Estimated by a model fitted to DFT

Crystal; Method; Remark; Result
P63/mmc Li3P(0001) on Fm-3m SrF2(111); estimated r2SCAN+rVV10; -; work per unit area to separate the interface into two free surfaces 0.97 J/m^2
triclinic HfZrO₄(110) [baddeleyite (110)] covered by cubic Rh(100); estimated r2SCAN+rVV10; this method failed a lab check: work of separation; work per unit area to separate the interface into two free surfaces 1.81 J/m^2
Ag(001)/Ta₂C(01−12); estimated r2SCAN+rVV10; this method has passed no lab check, and failed one on pairs that react; reversible work per unit area to separate the interface into two free surfaces 2.61 J/m^2
Cd(0001)/Ta₃N₅(110); estimated r2SCAN+rVV10; this method failed its lab check; reversible work per unit area to separate the interface into two free surfaces 0.79 J/m^2